Properties predicted by machine learning for real and hypothetical materials (not simulated directly):

ML-r2SCAN+rVV10 run on amorphous Ta0.44P0.28Ti0.18Lu0.1O2.31 (remark: a learned potential made the glass) finished: elastic modulus = 79 GPa
ML-r2SCAN+rVV10 run on Ir4Se7F4 (P3m1) finished: estimated band gap E_g = 0.65 eV